* PdGe23N32 (R-3m, no. 166), at 300 K: ML-r2SCAN κL (isotopically pure) 40 W/mK
* MnCaGeO4 (P-1, no. 2), at 300 K: ML-r2SCAN+U κL (isotopically pure) 4.0 W/mK
* Cd2CaAs2 (P-3m1, no. 164): ML-r2SCAN Tr(κL)/3 of the isotopically pure material at 300 K (BTE, r2SCAN functional) 2.47 W/mK
* hafnium pyroarsenate (P2_1, no. 4): ML-r2SCAN+rVV10 Tr(κL)/3 of the isotopically pure material at 300 K (BTE, r2SCAN functional) 1.92 W/mK
* BeN2H6F2 (P2_1/c, no. 14), at 300 K: ML-r2SCAN κL (isotopically pure) 2.51 W/mK
* BaLi2S2 (P-3m1, no. 164), at 300 K: ML-r2SCAN+rVV10 κL (isotopically pure) 4.4 W/mK
* LiBiTeO6 (P-31c, no. 163), at 300 K: ML-r2SCAN κL (isotopically pure) 5.6 W/mK
* Cu4SiP8 (I4_1/a, no. 88): ML-r2SCAN+rVV10 Tr(κL)/3 of the isotopically pure material at 300 K (BTE, r2SCAN functional) 1.35 W/mK
* CuSrSbS3 (Pbam, no. 55): ML-r2SCAN+rVV10 Tr(κL)/3 of the isotopically pure material at 300 K (BTE, r2SCAN functional) 1.21 W/mK
* lanthanum gallate (R-3c, no. 167), at 300 K: ML-r2SCAN κL (isotopically pure) 3.6 W/mK
* Ag2Rb2SiS4 (C2/c, no. 15), temperature: 300: ML-r2SCAN+rVV10 Tr(κL)/3 of the isotopically pure material at 300 K (BTE, r2SCAN functional) 0.45 W/mK
* ZnYLiTe2Se (P1, no. 1), at 300 K: ML-r2SCAN+rVV10 κL (isotopically pure) 2.71 W/mK